Output of a DFT surrogate for real and hypothetical materials:

With ML-DFT-r2SCAN, we obtain for Ni3Al (Pmmn) a predicted band gap of 0.00 eV.

Calculations on the P2₁/m HfTe₃(001)/Fd3̄m Si(100) interface with ML-r2SCAN+rVV10 with HSE06 band edges (remark: this method failed a lab check) yield an electron barrier of 0.57 eV.

With ML-r2SCAN+rVV10, we obtain for Pt(001) on TaN(110) (rock salt structure) (remark: this method failed a lab check) a work of separation of 4.87 J/m².

With ML-r2SCAN+rVV10, we obtain for a (310)-oriented ordered YTe₀.₈Se₀.₂ surface (I4/m) a work function of 3.01 eV.